Surrogate-model predictions

When P63/mmc Nb2GaC(0001) on R-3m NaHF2(01-12) is calculated with surrogate r2SCAN+rVV10 (remark: this method failed a lab check: work of separation), the interfacial work of separation is 0.64 J/m2.
We ran surrogate r2SCAN+rVV10 on a cubic Ti3AlC (100)/orthorhombic CaPtO3 (110) junction (remark: this method failed a lab check: work of separation) and found that its interfacial work of separation is 5.42 J/m2.
We ran surrogate r2SCAN+rVV10 on a tetragonal Sn (100)/monoclinic Ag2SiS3 (10-1) junction (remark: this method failed a lab check: work of separation) and found that its interfacial work of separation is 0.53 J/m2.
We ran surrogate r2SCAN+rVV10 on a tetragonal NbAs (001)/tetragonal TaRu (101) junction and found that its interfacial work of separation is 4.59 J/m2.
We ran surrogate r2SCAN+rVV10 on a monoclinic ZrS3 (001)/rhombohedral RbSmO2 (10-14) junction and found that its interfacial work of separation is 0.6 J/m2.
When an orthorhombic Cr3C2 (001)/rhombohedral Ba2NF (10-14) junction is calculated with surrogate r2SCAN+rVV10 (remark: this method failed a lab check: work of separation), the interfacial work of separation is 1.88 J/m2.
We ran surrogate r2SCAN+rVV10 on a tetragonal NbP (101)/cubic Th (100) junction and found that its interfacial work of separation is 3.39 J/m2.
We ran surrogate r2SCAN+rVV10 on a hexagonal MoC (11-20)/cubic PdGa (100) junction and found that its interfacial work of separation is 3.26 J/m2.
When a cubic YPd3 (110)/hexagonal ThIr5 (10-10) junction is calculated with surrogate r2SCAN+rVV10, the interfacial work of separation is 3.39 J/m2.
When Fm-3m Cu(110) on I41/a SrZnF4(112) is calculated with surrogate r2SCAN+rVV10 (remark: this method failed a lab check: work of separation), the interfacial work of separation is 0.86 J/m2.
We ran surrogate r2SCAN+rVV10 on I-42d AgAlS2(101) on F-43m ZnSe(110) and found that its interfacial work of separation is 0.43 J/m2.
We ran surrogate r2SCAN+rVV10 on a tetragonal FePt (001)/tetragonal Pr2O2Te (101) junction (remark: this method failed a lab check: work of separation) and found that its interfacial work of separation is 1.59 J/m2.